Properties predicted by machine learning for materials that may not exist.

amorphous Si72N28 at 2.800 g/cm³ / ML-r²SCAN+rVV10 (remark: a learned potential made the glass) / formation energy -0.31 eV atom⁻¹